Rough figures, taken from calculations and perturbed at random

HfZrO$_4$ (#7), defect pair of yttrium replacing hafnium and titanium replacing hafnium, an ordered alloy by approximate DFT-HSE06 → E$_b$ for (Ti$_\text{Hf}$-Y$_\text{Hf}$) (q = -1) formed from Ti$_\text{Hf}$ (q = 0) + Y$_\text{Hf}$ (q = -1) (isolated defects minus complex) 0.19 eV
rutile GeO$_2$ (#136), defect pair of a germanium vacancy and arsenic replacing germanium by approximate DFT-HSE06 (remark: the host may rearrange around As_Ge–v_Ge(0); As_Ge–v_Ge can rearrange into a lower defect; the host may rearrange around v_Ge(-1); v_Ge can rearrange into a lower defect) → E$_b$ for (As$_\text{Ge}$-V$_\text{Ge}$) (q = 0) formed from As$_\text{Ge}$ (q = +1) + V$_\text{Ge}$ (q = -1) (isolated defects minus complex) 0.47 eV
baddeleyite (ZrO$_2$), defect pair of interstitial fluorine and silicon replacing zirconium by approximate DFT-HSE06 (remark: some electrons of Si_Zr–F_i(-3) may be the host's own; Si_Zr–F_i can rearrange into a lower defect; some electrons of Si_Zr(-2) may be the host's own; F_i can rearrange into a lower defect) → E$_b$ for (Si$_\text{Zr}$-F$_\text{i}$) (q = -3) formed from Si$_\text{Zr}$ (q = -2) + F$_\text{i}$ (q = -1) (isolated defects minus complex) 0.16 eV
monoclinic HfO$_2$, defect pair of an oxygen vacancy and indium replacing hafnium by approximate DFT-HSE06 → E$_b$ for neutral pair from neutral constituents (isolated defects minus complex) 4.55 eV
2H-MoS2 (P63/mmc), P on S's site next to Re on Mo's site by approximate DFT-HSE06 (remark: the donor level of Re_Mo is probably too deep) → E$_b$ for (P$_\text{S}$-Re$_\text{Mo}$) (q = 0) formed from P$_\text{S}$ (q = -1) + Re$_\text{Mo}$ (q = +1) (isolated defects minus complex) 0.78 eV
2H-WS2 (P63/mmc), N on S's site next to Ta on W's site by approximate DFT-HSE06 → E$_b$ for (N$_\text{S}$-Ta$_\text{W}$) (q = -1) formed from N$_\text{S}$ (q = 0) + Ta$_\text{W}$ (q = -1) (isolated defects minus complex) 0.05 eV
wurtzite GaN (#186), defect pair of sulfur replacing nitrogen and lithium replacing gallium by approximate DFT-HSE06 → E$_b$ for (Li$_\text{Ga}$-S$_\text{N}$) (q = 0) formed from Li$_\text{Ga}$ (q = -1) + S$_\text{N}$ (q = +1) (isolated defects minus complex) 1.14 eV
anatase TiO2 (I41/amd), Nb on Ti's site next to a vacancy of O by approximate DFT-HSE06 → E$_b$ for neutral pair from neutral constituents (isolated defects minus complex) -0.24 eV
zircon-type HfSiO$_4$, defect pair of interstitial hydrogen and aluminum replacing silicon by approximate DFT-HSE06 → E$_b$ for (Al$_\text{Si}$-H$_\text{i}$) (q = 0) formed from Al$_\text{Si}$ (q = -1) + H$_\text{i}$ (q = +1) (isolated defects minus complex) 0.26 eV
beta-Ga$_2$O$_3$, defect pair of nitrogen replacing oxygen and lithium replacing gallium by approximate DFT-HSE06 → E$_b$ for n-type limit, E$_F$ = E$_c$ (isolated defects minus complex) -1.33 eV
2H-WSe$_2$, defect pair of a selenium vacancy and niobium replacing tungsten by approximate DFT-HSE06 → E$_b$ for neutral pair from neutral constituents (isolated defects minus complex) 0.17 eV
wurtzite ZnO, defect pair of interstitial lithium and copper replacing zinc by approximate DFT-HSE06 → E$_b$ for (Cu$_\text{Zn}$-Li$_\text{i}$) (q = 0) formed from Cu$_\text{Zn}$ (q = 0) + Li$_\text{i}$ (q = +1) + e⁻ (isolated defects minus complex) 1.02 eV
alpha-Al$_2$O$_3$ (#167), defect pair of hafnium replacing aluminum and calcium replacing aluminum by approximate DFT-HSE06 → E$_b$ for (Ca$_\text{Al}$-Hf$_\text{Al}$) (q = 0) formed from Ca$_\text{Al}$ (q = -1) + Hf$_\text{Al}$ (q = +1) (isolated defects minus complex) 0.44 eV
sphalerite-type CdTe, defect pair of a tellurium vacancy and indium replacing cadmium by approximate DFT-HSE06 → E$_b$ for n-type limit, E$_F$ = E$_c$ (isolated defects minus complex) 0.76 eV
4H-SiC, defect pair of phosphorus replacing silicon and chlorine replacing carbon by approximate DFT-HSE06 → E$_b$ for (Cl$_\text{C}$-P$_\text{Si}$) (q = +2) formed from Cl$_\text{C}$ (q = +1) + P$_\text{Si}$ (q = +1) (isolated defects minus complex) 1.5 eV
alpha-quartz SiO$_2$ (#154), defect pair of interstitial sodium and carbon replacing oxygen by approximate DFT-HSE06 (remark: C_O–Na_i(+1) is lower with its parts further apart) → E$_b$ for (C$_\text{O}$-Na$_\text{i}$) (q = +1) formed from C$_\text{O}$ (q = 0) + Na$_\text{i}$ (q = +1) (isolated defects minus complex) 0.16 eV